Estimates, from a fitted model

Columns: ML-estimated elastic constant C44 [GPa]; ML-estimated volume modulus [GPa]; ML-estimated formation enthalpy [eV/atom]; ML-estimated volume per atom [Å³]; ML-estimated Debye temperature [kelvin]
Rb3BrF6 7.4 19.3 -2.1 20.1 179
Mo3Sb5.71Te1.29 73 111 -0.16 22.5 275
Ir0.07Ru0.93 193 323 0.02 13.65 525
tetragonal ZrMnO4 (space group I41/amd, no. 141) 85 208 -2.8 10.71 596
HfTi0.9Al0.1 52 105 -0.07 19.91 262
tetragonal MgClF (space group P4/nmm, no. 129) 26.8 53 -3.0 16.07 432
MnSiPd2 80 152 -0.57 14.19 263
CePtIn5 39.3 78 -0.56 23.8 214
Sr2DyBr2Cl5 13.0 31.7 -2.6 27.9 203
KLiWO4 14.1 25.3 -2.4 16.67 245
NbGa2 77 130 -0.32 16.36 390
CsO3 4.01 15.9 -0.68 21.4 152
hexagonal RbNaSO4 (space group P63, no. 173) 18.9 35.7 -2.1 15.09 347
TiNiMo 67 203 -0.25 14.29 391
Pt0.23Rh0.77 163 266 -0.01 14.04 416
FeN3 32.3 65 0.48 11.41 447
NiI 11.9 29.2 -0.23 23.9 161
VHgPd2 81 146 -0.22 15.53 228
Ca0.99Cu0.01S2H2 8.8 21.5 -1.1 18.17 285
NaSiNi2 39.6 83 -0.29 14.16 355
B2RuO5 118 177 -2.1 8.85 714
ScAsO4 78 175 -2.6 11.30 584
Ti0.25Ta0.75 46.4 165 -0.04 17.92 225
tetragonal La3As4 (space group P42/mnm, no. 136) 39.6 74 -1.4 26.3 265